Surrogate-model predictions

{"compound": "La2O3", "space_group": "P-3m1", "system": "Te migration by the interstitial mechanism, hexagonal, charge 0", "method": "ML-predicted HSE06", "migration barrier [eV]": 0.7}
{"compound": "rock salt TiN", "space_group": "Fm-3m, #225", "system": "vacancy-assisted diffusion of substitutional La on N sites", "method": "estimated r2SCAN", "migration barrier [eV]": 3.89}
{"compound": "monoclinic HfO2", "space_group": "P2_1/c, #14", "system": "Br_i diffusion, charge state +3", "method": "surrogate r2SCAN", "migration barrier [eV]": 2.39}
{"compound": "4H-SiC", "space_group": "P6_3mc, #186", "system": "vacancy-assisted diffusion of substitutional I on Si sites, charge state +1", "method": "ML-estimated r2SCAN", "migration barrier [eV]": 5.34}